Al0.5625Ga0.4375As0.0625Sb0.9375–CdSe heterointerface, coherently strained to (001)-oriented InP by ML-HSE06 with spin–orbit coupling (remark: this method failed a lab check) => conduction band lineup (CdSe measured from Al0.5625Ga0.4375As0.0625Sb0.9375) -1.08 eV